Estimates, from a fitted model

# ML-estimated isotropic shear modulus [GPa]; ML-estimated ΔH_f [eV per atom]; ML-estimated total thermal conductivity [W/m·K]; ML-estimated H_V [GPa]
Fe1.8Ti0.2O3 | 73, -1.9, 6.4, 8
CdGaCuSe3 | 22.8, -0.61, 1.8, 2.3
MnSi2 | 119, -0.28, 10, 12
Co0.0912Ni2.9488Al0.88Ta0.08 | 83, -0.40, 21, 3.7
Mn0.44Fe0.56CO3 (R-3c, no. 167) | 43.7, -1.7, 3.7, 3.2
Ni4La4Ce | 13.5, -0.32, 2.2, 2.2
SbCr2PO8 | 80, -2.2, 6.5, 12
ZnK2O2 | 18.9, -1.6, 2.5, 2.1